Neural-network predictions for real and hypothetical materials (not first-principles results):

[ML-DFT (r2SCAN)] Si₀.₇Sr₀.₃O₁.₀₇₄N₀.₄₁₈ glass (remark: a learned potential made the glass): estimated gap with tail states = 3.4 eV
[ML-r²SCAN+D3] Si₇As₄S₈₉ glass (remark: a learned potential made the glass): estimated gap without tail states = 2.5 eV
[ML-DFT (r2SCAN)] (MgO)₀.₆₆₃(SiO₂)₀.₂₆₇(Y₂O₃)₀.₀₇ glass (remark: a learned potential made the glass): estimated gap with tail states = 4.1 eV
[ML-hybrid DFT (HSE06)] amorphous Si22As31Se32Te15 (remark: a learned potential made the glass): estimated gap without tail states = 2.1 eV
[ML-hybrid DFT (HSE06)] amorphous Al66Ta26Si8 oxide (remark: a learned potential made the glass): estimated gap with tail states = 5.1 eV
[ML-hybrid DFT (HSE06)] Ge₈Si₃₇Te₃₀Se₂₅ glass (remark: a learned potential made the glass): estimated gap without tail states = 2.0 eV
[ML-DFT (r2SCAN)] amorphous Al68Sc32 oxynitride with 30% N (remark: a learned potential made the glass): estimated gap with tail states = 3.1 eV
[ML-hybrid DFT (HSE06)] Ge₁₉As₇Se₇₄ glass (remark: a learned potential made the glass): estimated gap without tail states = 2.4 eV
[ML-r²SCAN+D3] amorphous Sb28Se72 (remark: a learned potential made the glass): estimated gap without tail states = 1.0 eV
[ML-hybrid DFT (HSE06)] (TiO₂)₀.₅₁₄(SiO₂)₀.₃₆₉(La₂O₃)₀.₁₁₇ glass (remark: a learned potential made the glass): estimated gap with tail states = 4.5 eV
[ML-r²SCAN+D3] Ge₃₆Te₄₃S₂₁ glass (remark: a learned potential made the glass): estimated gap without tail states = 1.1 eV
[ML-hybrid DFT (HSE06)] (SiO₂)₀.₆₄₉(SrO)₀.₂₅₁(Al₂O₃)₀.₀₄₇(TiO₂)₀.₀₅₂ glass (remark: a learned potential made the glass): estimated gap with tail states = 4.8 eV
[ML-DFT (r2SCAN)] (La₂O₃)₀.₇₉(Sc₂O₃)₀.₁₂(Ga₂O₃)₀.₀₉ glass (remark: a learned potential made the glass): estimated gap with tail states = 3.8 eV
[ML-DFT (r2SCAN)] (Al₂O₃)₀.₄₀₈(MgO)₀.₅₉₂ glass (remark: a learned potential made the glass): estimated gap with tail states = 3.7 eV
[ML-hybrid DFT (HSE06)] (Al₂O₃)₀.₅₈₇(SiO₂)₀.₂₇(MgO)₀.₁₄₃ glass (remark: a learned potential made the glass): estimated gap with tail states = 5.3 eV
[ML-hybrid DFT (HSE06)] As₄₉S₅₁ glass (remark: a learned potential made the glass): estimated gap without tail states = 2.5 eV
[ML-DFT (r2SCAN)] Si₀.₆Ta₀.₄O₁.₆₈₃N₀.₃₄₅ glass (remark: a learned potential made the glass): estimated gap with tail states = 2.8 eV
[ML-DFT (r2SCAN)] amorphous Y56Si37Al7 oxynitride with 30% N (remark: a learned potential made the glass): estimated gap with tail states = 3.4 eV
[ML-hybrid DFT (HSE06)] Ta₀.₅₄Al₀.₄Sr₀.₀₆O₁.₂₂₃N₀.₅₂₄ glass (remark: a learned potential made the glass): estimated gap with tail states = 3.5 eV
[ML-hybrid DFT (HSE06)] (SiO₂)₀.₈₇₆(La₂O₃)₀.₀₈₄(Sc₂O₃)₀.₀₃₉ glass (remark: a learned potential made the glass): estimated gap with tail states = 5.8 eV
[ML-DFT (r2SCAN)] (SiO₂)₀.₈₁(La₂O₃)₀.₁₁₃(Al₂O₃)₀.₀₇₇ glass (remark: a learned potential made the glass): estimated gap with tail states = 4.4 eV
[ML-r²SCAN+D3] Ge₁₈Te₇₂Se₁₀ glass (remark: a learned potential made the glass): estimated gap without tail states = 1.0 eV
[ML-DFT (r2SCAN)] amorphous Si54La46 oxynitride with 29% N (remark: a learned potential made the glass): estimated gap with tail states = 3.3 eV
[ML-hybrid DFT (HSE06)] Y₀.₄₉Si₀.₃₄Ta₀.₁₇O₁.₂₂₇N₀.₄₀₉ glass (remark: a learned potential made the glass): estimated gap with tail states = 4.1 eV
[ML-DFT (r2SCAN)] amorphous As39Sr35Ca26 oxide (remark: a learned potential made the glass): estimated gap with tail states = 3.6 eV
[ML-hybrid DFT (HSE06)] amorphous Sr54Al23Ge23 oxide (remark: a learned potential made the glass): estimated gap with tail states = 4.7 eV
[ML-DFT (r2SCAN)] amorphous Si89Sr11 oxynitride with 6% N (remark: a learned potential made the glass): estimated gap with tail states = 3.9 eV
[ML-hybrid DFT (HSE06)] amorphous 95.4SiO2-2.6Al2O3-2.1TiO2 (mol%) (remark: a learned potential made the glass): estimated gap with tail states = 5.6 eV
[ML-DFT (r2SCAN)] Al₀.₈₇Sc₀.₁₃O₁.₂₄₅N₀.₁₇ glass (remark: a learned potential made the glass): estimated gap with tail states = 3.5 eV
[ML-hybrid DFT (HSE06)] (Al₂O₃)₀.₃₁₆(SiO₂)₀.₅₅₃(MgO)₀.₁₃₂ glass (remark: a learned potential made the glass): estimated gap with tail states = 5.5 eV
[ML-DFT (r2SCAN)] (SiO₂)₀.₆₃(Y₂O₃)₀.₁₃(Al₂O₃)₀.₁₂₃(Sc₂O₃)₀.₁₁₆ glass (remark: a learned potential made the glass): estimated gap with tail states = 4.5 eV
[ML-hybrid DFT (HSE06)] Si₁₃As₃₈S₄₉ glass (remark: a learned potential made the glass): estimated gap without tail states = 2.6 eV